Crystal  Symmetry  Case  Theory  Remark  Result
junction between InPSb (31.25% Sb) and In0.625Al0.375As0.6875Sb0.3125 on a (001) In0.8125Al0.1875Sb substrate  -  -  ML-HSE06 + SOC  this method failed a lab check  Ev(first layer) - Ev(second layer) 0.00 eV
Mg3GaN3(001) surface  C2/m  from the bulk band edges  ML-r2SCAN meta-GGA  -  E_vac − E_VBM 4.09 eV
amorphous SiO2/HfO2 with an oxide layer of 50% Gd and 50% Tm  -  -  ML-r2SCAN meta-GGA  a learned potential made the glass; this method failed a lab check; the HfO2 is largely crystalline  ΔVth -0.345 V
amorphous Ti2Y2O7/GaN interface  -  -  ML-r2SCAN with hybrid band edges  a learned potential made the glass; this method failed a lab check  Ec(insulator) - Ec(semiconductor) 1.06 eV
CaHAsS4·2H2O  Cc  -  ML-r2SCAN+rVV10  -  mh* 3.9 m_e
amorphous Se84Ta16 oxynitride with 10% N  -  -  ML-r2SCAN meta-GGA  a learned potential made the glass  predicted gap with tail states 2.63 eV
Bi2Mo5O18  C2  interchange of one Mo atom and one Bi atom, charge: 0  ML-r2SCAN meta-GGA  -  site-exchange energy for two neighboring atoms 3.50 eV
Ba9SrNiPd  P6/mmm  -  ML-r2SCAN meta-GGA  -  shear modulus of elasticity 6.1 GPa
non-crystalline Si0.54Y0.34Al0.12O1.201N0.379  -  -  ML-r2SCAN meta-GGA  a learned potential made the glass  energy of formation (E_form) -2.76 eV per atom
Pnnm Zr2Se(100) on R-3m KPrTe2(10-14)  -  -  ML-r2SCAN+rVV10 with HSE06 band edges  this method failed a lab check; 4f levels left out  n-type Schottky barrier height 0.21 eV
Li (110) in contact with ReB2 (11−20)  -  -  ML-r2SCAN+rVV10  this method failed a lab check  work of separation 2.98 J/m2
Mg (0001) in contact with ZnWO4 (010)  -  -  ML-r2SCAN+rVV10 with HSE06 band edges  -  n-type Schottky barrier height 0.29 eV